neptunium manganese sulfide (Np3MnS6) (Cmc2_1) by ML-r2SCAN → enthalpy of formation -1.87 eV/atom
ZnY2As2Se (R-3m) by ML-HSE06 → high-frequency relative permittivity 9.7
ordered ZnTe0.5Se0.5 (Pna2_1) by ML-r²SCAN+rVV10 → B0 59 GPa
Ge (I4_1/amd), Te in dilute solid solution by ML-r2SCAN → impurity solution energy relative to its pure element 0.63 eV